# ML estimates

crystal & theory & remark & Young modulus [GPa] \\
\hline
amorphous 51.6In$_2$O$_3$-41.3ZnO-7.1Ga$_2$O$_3$ (mol%) & ML-r2SCAN+rVV10 & a learned potential made the glass & 106 \\
amorphous 67.5SiO$_2$-32.5La$_2$O$_3$ (mol%) & ML-r2SCAN+rVV10 & a learned potential made the glass & 76 \\
amorphous Ni$_{72}$P$_{10}$Hf$_5$Si$_{13}$ & ML-r2SCAN & a learned potential made the glass; the modulus is about 15% above a fully relaxed glass's & 128 \\
amorphous Si$_{35}$C$_{19}$N$_{28}$H$_{18}$ (ρ = 2.523 g/cm³) & ML-r2SCAN+rVV10 & a learned potential made the glass & 197 \\
amorphous S91La9 oxynitride with 20% N & ML-r2SCAN+rVV10 & a learned potential made the glass & 49 \\
amorphous Si$_{18}$C$_{69}$N$_{13}$ (ρ = 3.056 g/cm³) & ML-r2SCAN+rVV10 & a learned potential made the glass & 400 \\
amorphous Si$_{0.63}$Al$_{0.37}$O$_{1.32}$N$_{0.33}$ & ML-r2SCAN+rVV10 & a learned potential made the glass & 121 \\
amorphous 84Ta$_2$O$_5$-16Y$_2$O$_3$ (mol%) & ML-r2SCAN+rVV10 & a learned potential made the glass & 93 \\
amorphous Sb77Ge23 oxide & ML-r2SCAN+rVV10 & a learned potential made the glass & 68 \\
amorphous Ge$_{18}$Se$_{54}$Y$_{28}$ & ML-r2SCAN+rVV10 & a learned potential made the glass & 43 \\
amorphous 33.3Al$_2$O$_3$-42.7HfO$_2$-24SiO$_2$ (mol%) & ML-r2SCAN+rVV10 & a learned potential made the glass & 133 \\
amorphous 50.8Al$_2$O$_3$-46.2TiO$_2$-3.1Ta$_2$O$_5$ (mol%) & ML-r2SCAN+rVV10 & a learned potential made the glass & 148 \\